Calculated results with some random noise added

## monoclinic HfO2, barium dopant on a hafnium site adjacent to a copper interstitial defect
approximate hybrid DFT (HSE06) results
acceptor ionization energy (-1/0): 2.43 eV